Estimated by a model fitted to DFT

When a BaSiN2(010)/potassium selenide (110) stack is calculated with ML-estimated r2SCAN+rVV10, the ideal work of separation (W_sep) is 0.43 J/m^2. We ran ML-estimated r2SCAN+rVV10 on CuPd(110)/C40-type vanadium disilicide (0001) (remark: this method has passed no lab check, and failed one on pairs that react) and found that its separation work is 3.86 J/m^2. When a disilicon dinitride oxide (100)/Zn2PN3(100) stack is calculated with ML-estimated r2SCAN+rVV10, the ideal work of separation (W_sep) is 1.17 J/m^2. We ran ML-estimated r2SCAN+rVV10 on a tantalum nitride (10-10) [P-6m2]/sodium selenide (111) stack (remark: this method failed a lab check: work of separation) and found that its ideal work of separation (W_sep) is 0.44 J/m^2. We ran ML-estimated r2SCAN+rVV10 on a trinickel silicide (100)/aluminum(100) stack and found that its ideal work of separation (W_sep) is 4.94 J/m^2. When Fm-3m Pd(110) on P-4m2 AlInAs2(100) [zincblende (110)] is calculated with ML-estimated r2SCAN+rVV10 (remark: this method failed a lab check: work of separation), the ideal work of separation (W_sep) is 3.09 J/m^2. When a PaIr3(100)/SmRh(100) stack is calculated with ML-estimated r2SCAN+rVV10, the ideal work of separation (W_sep) is 4.95 J/m^2. When hafnium(0001)/titanium dioxide (101) (anatase type) is calculated with ML-estimated r2SCAN+rVV10 (remark: this method failed a lab check: a work of adhesion's change between two substrates), the separation work is 2.67 J/m^2. When R-3m GeSb2Te4(0001) on R-3 MgPSe3(0001) is calculated with ML-estimated r2SCAN+rVV10, the ideal work of separation (W_sep) is 0.22 J/m^2. When a rubidium selenide (111)/barium nickelate (10-10) stack is calculated with ML-estimated r2SCAN+rVV10, the ideal work of separation (W_sep) is 0.7 J/m^2. When a tungsten diselenide (0001)/Sr2ZnN2(001) stack is calculated with ML-estimated r2SCAN+rVV10, the ideal work of separation (W_sep) is 0.51 J/m^2. We ran ML-estimated r2SCAN+rVV10 on a selenium(10-10)/niobium pentoxide (001) stack and found that its ideal work of separation (W_sep) is 0.27 J/m^2.